monoclinic Sr₃(BF₄)F₅ [P2₁/c]
functional: ML-HSE06
estimated band gap: 9.22 eV

orthorhombic Cs₂ZnSe₂ [Ibam]
functional: ML-HSE06
estimated band gap: 3.29 eV

tetragonal CaInCl₅ [I4mm]
functional: ML-G0W0 with spin-orbit coupling
estimated band gap: 6.15 eV

Rb2KU2O7 [Cmcm]
functional: ML-HSEsol
estimated band gap: 3.08 eV

tetragonal BaHAt [P4/nmm]
functional: ML-HSE06
estimated band gap: 3.50 eV

orthorhombic iridium diarsenide [Fdd2]
functional: ML-HSE06
estimated band gap: 0.99 eV

orthorhombic ordered Cs₀.₂₅K₁.₇₅HfH₆ [Pnma]
functional: ML-HSE06 with spin-orbit coupling
estimated band gap: 4.44 eV

Sn12H15ClO3 [P-1]
functional: ML-HSE06
estimated band gap: 1.66 eV